# A fitted model's guesses for materials that may not exist

ML-r2SCAN+rVV10 with HSE06 band edges predicts that Fm-3m Al(111) on Pm-3m Mg3NF3(100) (remark: this method failed a lab check) has a ΦBn of 1.89 eV.
ML-HSE06 predicts that the (11-20) surface of Ti2FeNiSb2 (R3m) (from the bulk band edges) has an ionization potential (IP) of 4.65 eV.
ML-r²SCAN gives amorphous Fe62B28La4P6 (remark: a learned potential made the glass; the modulus is about 15% above a fully relaxed glass's) a Young's modulus of 167 GPa.
ML-r2SCAN with HSE06 band edges predicts that Ta3Au on AlP(001) (remark: this method failed a lab check) has a ΦBn of 0.57 eV.
ML-HSE06 gives Va_K in ordered Cs₀.₇₅K₀.₂₅S (Immm) (remark: further charges may be stable) a (+/0) level relative to the valence band maximum of 0.21 eV.
ML-r²SCAN predicts that a (101̄0)-oriented surface of AlRu₂O₆ (P321) has a WF of 6.03 eV.
ML-r2SCAN+rVV10 with HSE06 band edges predicts that 1L MoSSe (Se side down)/Cd(0001) (remark: this method failed a lab check) has a ΦBn of 0.49 eV.
ML-r2SCAN+rVV10 gives a-In₄₈Al₃₈As₁₄ (remark: a learned potential made the glass) a Young's modulus of 55 GPa.
ML-r²SCAN predicts that strontium amide (I4₁/amd) has a conduction-band effective mass of 0.45 mₑ.
ML-r²SCAN gives a (118)-oriented surface of MnGa₂ (I4₁/amd) a WF of 4.33 eV.
ML-r2SCAN with HSE06 band edges gives Caᵢ in CaMg₂Al₆O₁₂ (P6̄) (in the growth limit that most favours this defect) (remark: further charges may be stable) a midgap formation energy of 5.19 eV.
ML-r²SCAN gives Ra₂HfSe₂S₂ (I4/mmm) a bulk modulus B of 55 GPa.